Compound & Space group & Functional & Result \\
\hline
PbNi$_3$Cu$_2$Hf$_3$S$_{11}$ & Pnma, orthorhombic & ML-HSE06 hybrid DFT & predicted E$_g$ 1.2 eV \\
In$_3$Zn$_2$Mg$_4$Br$_3$N$_6$ & P2$_1$/c, monoclinic & ML-HSE06 hybrid DFT & E$_{form}$ -0.5 eV/atom \\
CdHg$_2$S$_3$ & Cc, monoclinic & ML-r²SCAN+rVV10 & valence-band hole effective mass 0.9 m_0 \\
Ga$_2$O$_3$(0001) [R$\bar{3}$c]/GaN(10$\bar{1}$0) [P6$_3$mc] interface & - & ML-r²SCAN+rVV10 with HSE06 band edges & ΔE$_v$ (Ga$_2$O$_3$ relative to GaN) -1.6 eV \\